{"compound": "BaLu2ZnO5", "space_group": "No. 142", "method": "ML-r²SCAN", "shear modulus G [GPa]": 75}
{"compound": "a-Si28.1P4.4Al2.2Ca1.8O45.7N17.8", "method": "ML-r²SCAN+rVV10", "remark": "a learned potential made the glass", "volumetric mass density [g/cm³]": 2.6}
{"compound": "amorphous Ga0.7Zr0.3ON0.43/Ge", "method": "ML-r²SCAN with hybrid band edges", "remark": "a learned potential made the glass; this method failed a lab check", "band offset CBM(insulator) − CBM(semiconductor) [eV]": 1.0}
{"compound": "Ba2PdC2O8", "space_group": "No. 188", "method": "ML-r²SCANh", "remark": "without LO-TO splitting", "highest-frequency Γ mode without LO–TO splitting [1/cm]": 1481}
{"compound": "AlBO3", "space_group": "No. 62", "system": "temperature: 300", "method": "ML-r²SCAN", "mean κ_lat at 300 K with no phonon–isotope scattering (r2SCAN phonon BTE) [W/(m·K)]": 28}
{"compound": "Sr5IrAu", "space_group": "No. 11", "method": "ML-r²SCAN", "E_f [eV atom⁻¹]": -0.3}
{"compound": "Na3Tl3PdO8", "space_group": "No. 17", "method": "ML-r²SCAN", "remark": "without LO-TO splitting", "highest-frequency Γ mode without LO–TO splitting [1/cm]": 549}
{"compound": "Cs2NaVS4", "space_group": "No. 70", "system": "neutral Na vacancy, in the sodium-rich limit", "method": "ML-r²SCAN+rVV10", "defect formation energy [eV]": 3.7}
{"compound": "YInSn3", "space_group": "No. 107", "system": "neutral Sn vacancy, in the tin-rich limit", "method": "ML-r²SCAN", "defect formation energy [eV]": 0.0}
{"compound": "Li2Bi2TeS3", "space_group": "No. 44", "method": "ML-r²SCAN+rVV10", "shear modulus G [GPa]": 23}
{"compound": "(11-2) Y5Ru2O12 surface", "space_group": "No. 12", "system": "from the bulk band edges", "method": "ML-HSE", "ionization potential [eV]": 6.2}
{"compound": "a-Te-La-O (cation ratio Te:La = 78:22)", "method": "ML-r²SCAN", "remark": "a learned potential made the glass", "total dielectric constant (electronic + ionic)": 19}